Estimated by a model fitted to DFT

Compound, System, Theory, Binding energy (positive if they attract) (Fermi level at the conduction band's bottom) [eV]
4H-SiC, P_C-Pt_Si pair, ML-estimated HSE06, 2.02